Estimates for ideal, clean interfaces

| Formula | Method | Remark | Work per unit area to separate the interface into two free surfaces [J/m²] |
|---|---|---|---|
| Ni2In3(01-11)/Bi2Te2Se(0001) stack | ML-predicted r²SCAN+rVV10 | this method failed a lab check: work of separation | 0.61 |